Machine-learning estimates, not calculations

Task: estimate the surrogate HSE06 hybrid DFT result for I on O's site next to In on Hf's site in monoclinic HfO2 (P21/c) (remark: shallow levels aren't counted).
Answer: (0/−2) defect level above the top of the valence band 5.22 eV